Estimates, from a fitted model

Table. ML-estimated Debye temperature [kelvin].
N39.95O0.05H42 | 311
BaNiP | 267
LiHoO2 | 423
Gd0.8La1.2Ni7 | 308
HfTiN (space group I4/mmm) | 427
Nb0.83Ti0.17 | 272
CaGe12Os4 | 333
HfHo2 | 193
Ge0.08Sn0.92Se (space group Fm-3m) | 205
LaMn13 | 389
LaSr0.51Ba0.49NiO4 | 369
FePd2O2 | 308
Mo3Hf2Si3 | 436
Co6Pd | 418
P4H13N10Cl3 | 327
HoOs2Co2 (space group Fddd) | 258
Mg2Zr4O | 330
Sr2InWO6 | 405
K3SmSb2 (space group P-3m1) | 171
Ca2ZnO3 | 523
Cr0.05Al1.95O3 (space group R-3c) | 995
Nb5PSn2 (space group I4/mcm) | 321
Ge0.9Rh0.1 | 310
NaSmBH7 | 396